crystal; symmetry; system; functional; result
Cu27 Mg3 Sc4 Si6; P4/mmm; -; ML-DFT (r2SCAN); spin polarisation of current 4 %
Mg1 Nb1 Te2; Fm-3m; -; ML-DFT (r2SCAN); bulk over shear modulus 1.9
TePt3W2S6O3; Cm; at 300 K; ML-r²SCAN+rVV10; frequency below which heat is carried (90%) 117 cm-1
Bi1 Br2 Cl4 Hg1 Sc1; P-1; -; ML-hybrid DFT (HSE06); estimated least direct gap 3.0 eV